Learned estimates of DFT results for materials that may not exist.

Crystal & Space group & Method & Modulus of rigidity (G) [GPa] \\
\hline
La2MgAu3Zn4 & Pmmm & ML-r2SCAN meta-GGA & 19.5 \\
CsTmHgTe3 & Cmcm, orthorhombic & ML-r²SCAN+rVV10 & 14.5 \\
Li2SrMo2O8 & R3, rhombohedral & ML-r²SCAN+U & 20.4 \\
YHf5O4 & C2/m & ML-r2SCAN meta-GGA & 106 \\
Y3Mg2Ga4 & C2/m, monoclinic & ML-r2SCAN meta-GGA & 50 \\
Ta4AuC2Bi & P-6m2, hexagonal & ML-r2SCAN meta-GGA & 71 \\
ScRhIn2 & I4/mmm, tetragonal & ML-r2SCAN meta-GGA & 38.8 \\
Cu3P2S8 & P-3m1, trigonal & ML-r²SCAN+rVV10 & 12.4 \\
MgSe & I4/m, tetragonal & ML-r²SCAN+rVV10 & 10.0 \\
Sc7Si10Se2 & P-6m2, hexagonal & ML-r2SCAN meta-GGA & 65 \\
MgPNS2 & R-3, rhombohedral & ML-r²SCAN+rVV10 & 23.7 \\
Co3Ni2Ga3 & Pm & ML-r2SCAN meta-GGA & 72 \\
Gd3CuO6 & P-1 & ML-r²SCAN+U+rVV10 & 59 \\
Ba2Zn6GaAl & C2/m, monoclinic & ML-r2SCAN meta-GGA & 23.0 \\
YNi2In2 & I4/mmm, tetragonal & ML-r2SCAN meta-GGA & 25.0 \\
B15Ge15Cl5Cu5N3S3 & Cm & ML-r²SCAN+rVV10 & 45.0 \\
NiFeVO6 & P42nm, tetragonal & ML-r²SCAN+U & 100 \\
TaMoSe2S2 & P2/c, monoclinic & ML-r2SCAN meta-GGA & 23.1 \\
Gd2MgO2Se2 & P-4m2, tetragonal & ML-r2SCAN meta-GGA & 40.5 \\
Cd3Al2As2Se2S & Pmn21, orthorhombic & ML-r2SCAN meta-GGA & 23.8 \\
Ba2Nd2Bi3 & R-3m & ML-r²SCAN+rVV10 & 11.2 \\
Ba3Ti2VO9 & C2/m, monoclinic & ML-r²SCAN+U & 107 \\
double perovskite Sr2AlNbO6 & - & ML-r²SCAN+rVV10 & 122 \\
Ta2Nb2SIr3 & P63/mmc, hexagonal & ML-r2SCAN meta-GGA & 97 \\
Ti6GeAl2 & R-3 & ML-r2SCAN meta-GGA & 63 \\
KErV4O12 & P21 & ML-r²SCAN+U & 25.7 \\
ordered RhMg0.75Zn0.25 & P4/mmm, tetragonal & ML-r²SCAN+rVV10 & 76 \\
SrYRuSi3 & Imm2, orthorhombic & ML-r2SCAN meta-GGA & 48.8 \\
CsCa4CuO7 & Pbcm, orthorhombic & ML-r²SCAN+U & 44.0 \\
Na3BN2 & P42/mnm, tetragonal & ML-r2SCAN meta-GGA & 23.2 \\
Ca5Ga9P2Pd3Au4 & Pm & ML-r2SCAN meta-GGA & 32.3 \\
Ba2GeSe2S2 & P21/m & ML-r²SCAN+rVV10 & 17.9 \\